Nominal ML-estimated energy gap of CaCuYO3: 3.24 eV
Nominal ML-estimated energy gap of Hg3AsSe4Cl: 2.07 eV
Nominal ML-estimated energy gap of ZnGe0.92Si0.08N2: 3.31 eV
Nominal ML-estimated energy gap of KCrW2O8: 2.36 eV
Nominal ML-estimated energy gap of K2LaCd8AsP6: 0.89 eV
Nominal ML-estimated energy gap of CsMnH4Cl2.76I0.24O2: 4.90 eV
Nominal ML-estimated energy gap of KTlZn2S3Br2: 2.21 eV
Nominal ML-estimated energy gap of Ba2CoNa0.06Ag1.94Se2O2: 1.51 eV
Nominal ML-estimated energy gap of Sr4Nb2WO12: 3.72 eV
Nominal ML-estimated energy gap of Ag2CdSn0.45Ge0.55S4: 1.49 eV
Nominal ML-estimated energy gap of Cs2LiMoF6: 4.87 eV
Nominal ML-estimated energy gap of Na2SiBr6: 4.50 eV
Nominal ML-estimated energy gap of RbNa2P: 0.50 eV
Nominal ML-estimated energy gap of Mg5Co3O9Br: 3.47 eV
Nominal ML-estimated energy gap of KGd3Nb6Te2O24: 3.55 eV
Nominal ML-estimated energy gap of Cd5In2S8: 2.38 eV